These calculated values have been blurred a little, so none is exact

Compound	Symmetry	System	Theory	Remark	Ε(-2/-3) above the valence band maximum [eV]
monoclinic HfO2	P21/c	O vacancy beside Sc on the Hf site	approximate HSE06	at or just beyond a band edge in HSE06	5.7